SrIn2O4 (P21/c) by ML-r2SCAN+rVV10 => B_0 131 GPa
BaWO4 (001) (scheelite structure)/Sn (100) interface by ML-r2SCAN+rVV10 with HSE06 band edges => φ_Bn 2.15 eV
BiScS3 (R3m, #160) by ML-r2SCAN and r2SCAN+rVV10 => ε_inf 8.6
melt-quenched amorphous B10Se61Te29 by ML-r2SCAN+rVV10 (remark: a learned potential made the glass) => material density 4.61 g/cc
Ti4SiNi8Ge3 (R3, #146) by ML-DFT-r2SCAN => E_form -0.56 eV atom⁻¹
Na2AgSm3Se6 (P-31m, #162), neutral silver vacancy (V(Ag)), Ag-rich limit by ML-r2SCAN+rVV10 => E_f 0.85 eV
Li2La2Mg5Fe2S11 (Cc, #9) by ML-DFT-r2SCAN => m_h* 14.6 m_0
Y5Sc4Cu4 (I4/m, #87) by ML-DFT-r2SCAN => B_0 60 GPa
Ta6Pd3S14O7 (Pnna), temperature: 300 by ML-DFT-r2SCAN => lattice contribution to the thermal conductivity at room temperature (directional average, single isotope per element, r2SCAN + BTE) 9.1 W/m-K
SnAsS (P2221, #17) by ML-HSE06+D3 => E_form -0.21 eV atom⁻¹
Rb8Bi4O17 (P1, #1) by ML-DFT-r2SCAN => electron effective mass 1.99 m_0
Pa6Fe3S8O4 (R3m, #160) by ML-DFT-PBEsol => shear modulus of elasticity 54 GPa
LaNb3O9 (P42/mmc) by ML-DFT-r2SCAN => B_0 189 GPa
a-As13Bi32Ga34Ni21 by ML-DFT-r2SCAN (remark: a learned potential made the glass) => static dielectric constant ε_0 23.5
Y2Ni2Ir (C2/c), (100) surface by ML-DFT-r2SCAN => γ_surf 1.55 J m-2
AlSb (001) contacted by V2B3 by ML-r2SCAN with HSE06 band edges (remark: this method failed a lab check) => φ_Bn 0.96 eV
melt-quenched amorphous Si0.65Ti0.27Ge0.08O2 by ML-r2SCAN+rVV10 (remark: a learned potential made the glass) => Young's modulus 62 GPa
cadmium germanium phosphide (I-42d, #122), phosphorus-site sulfur (S(P)) by ML-r2SCAN with HSE06 band edges (remark: further charges may be stable) => transition level ε(0/−1) measured from the VBM 1.38 eV
KTaO3/BaSnO3 on PbZr0.75Sn0.25O3(001) by an ML model of a dielectric-dependent hybrid + SOC (remark: this method failed a lab check) => conduction-band offset (BaSnO3 minus KTaO3) -0.81 eV
PrMgIn (P-3, #147) by ML-DFT-r2SCAN => shear modulus of elasticity 34.8 GPa
C12H17NO3S (P-1, #2), hydrogen-site gallium (Ga(H)) by ML-DFT-HSE06 (remark: further charges may be stable) => transition level ε(+1/0) measured from the VBM 1.52 eV
melt-quenched amorphous Ga75Ge12S9Sb4 by an ML model of a learned potential => mass density ρ_m 4.72 g/cc
melt-quenched amorphous YSiOxNy (Y:Si = 74:26, O:N = 76:24) by ML-DFT-r2SCAN (remark: a learned potential made the glass) => formation energy E_f -3.03 eV atom⁻¹
melt-quenched amorphous Sr0.87Si0.07Ta0.06O1.16 by ML-r2SCAN+rVV10 (remark: a learned potential made the glass) => Young's modulus 56 GPa